Formula & Symmetry & System & Method & Remark & Result \\
\hline
CdBeS$_{2}$ & Aem2 & - & ML-DFT (r2SCAN) & - & static dielectric constant κ 9 \\
MgGa$_{2}$O$_{4}$ & Cm & (110) surface plane, from the bulk band edges & ML-DFT (r2SCAN) & - & E$_{vac}$ − E$_{VBM}$ 6.7 eV \\
Mg$_{6}$GaBi & Amm2 & neutral magnesium vacancy defect, Mg-rich & ML-DFT (r2SCAN) & - & formation energy E$_{f}$ 0.1 eV \\
W (110)/InTaO$_{4}$ (010) interface & - & - & ML-r2SCAN+rVV10 & this method failed a lab check & W$_{sep}$ 2.2 J/m² \\
RuAl$_{3}$ & P4$_{2}$/mnm & - & ML-r2SCAN+rVV10 & - & valence-band hole effective mass 0.5 m_0 \\
BaRaAl4O8 & Imm2 & - & ML-DFT (r2SCAN) & - & bulk modulus B 92 GPa \\
RhPb/AlGaAs$_{2}$ (001) Schottky contact & - & - & ML-r2SCAN with HSE06 band edges & this method failed a lab check & Φ$_{Bn}$ 1.0 eV \\
TaZnO$_{2}$F$_{3}$ & C2 & - & ML-DFT (r2SCAN) & - & valence-band hole effective mass 2.9 m_0 \\
NiAl (110) on a Ta (110) substrate, fit 3 & - & - & ML-r2SCAN+rVV10 & this method failed a lab check & W$_{sep}$ 4.3 J/m² \\
TcI$_{4}$ & Pbca & at T = 300 K & ML-r2SCAN+rVV10 & - & isotope-pure lattice thermal conductivity (LTC) 0.6 W m⁻¹ K⁻¹ \\
In (101)/1L-SnO contact & - & - & ML-r2SCAN+rVV10 with HSE06 band edges & this method failed a lab check & Φ$_{Bn}$ 1.6 eV \\
monolayer SnS on VSe2 & - & - & ML-r2SCAN+rVV10 with HSE06 band edges & this method failed a lab check & Φ$_{Bn}$ 1.8 eV \\
Ba$_{2}$ThS$_{4}$ & I$\bar{4}$2d & - & ML-r2SCAN+rVV10 & - & shear modulus of elasticity 32 GPa \\
ZnC$_{2}$O$_{5}$ & Pbcn & - & ML-DFT (r2SCAN) & - & orientation-averaged linear expansion coefficient α(300 K) 11 ppm/K \\
Sc$_{2}$Os$_{3}$Al & P6$_{3}$/mmc & - & ML-DFT (r2SCAN) & - & ΔH$_{f}$ -0.5 eV/atom \\
Ba2SrSeS2 & Fm-3m & La on Ba's site & ML-r2SCAN+rVV10 with HSE06 band edges & further charges may be stable & transition level ε(+/0) measured from the VBM 3.0 eV \\
junction between In$_{0.125}$Al$_{0.5}$Ga$_{0.375}$P and InAs grown on GaAs(001) & - & - & ML-HSE06+SOC & this method failed a lab check & valence band discontinuity ΔE$_{v}$ (positive if higher in the first layer) -0.9 eV \\
Co$_{2}$Ni$_{3}$CuIn$_{2}$ & P3m1 & - & ML-DFT (r2SCAN) & - & bulk modulus B 149 GPa \\
MgS & Fm$\bar{3}$m & nickel atom occupying a magnesium lattice site, optimal growth conditions for forming the defect & ML-r2SCAN with HSE06 band edges & further charges may be stable & energy of defect formation with the Fermi level at the gap centre 0.5 eV \\
KTl(CN)4 & I41/a & (101) surface, from the bulk band edges & ML-hybrid DFT (HSE06) & - & E$_{vac}$ − E$_{VBM}$ 9.0 eV \\
R3m ZrCl2(0001) on P-3m1 TiSe2(0001) & - & - & ML-r2SCAN+rVV10 & this method failed a lab check & W$_{sep}$ 0.3 J/m² \\
CaMg$_{2}$Sn$_{4}$ & C2/c & (11$\bar{1}$) surface plane & ML-RPBE & - & energy of hydrogen adsorption with the revised Perdew–Burke–Ernzerhof (RPBE) functional 0.1 eV \\
amorphous Ge75Ni14Ga11 oxide & - & - & ML-r2SCAN+rVV10 & a learned potential made the glass & formation energy per atom -1.7 eV/atom \\
amorphous Zr24Ga22Se54 & - & - & ML-r2SCAN with HSE06's shift & a learned potential made the glass; this method failed a lab check & estimated Tauc gap 1.8 eV \\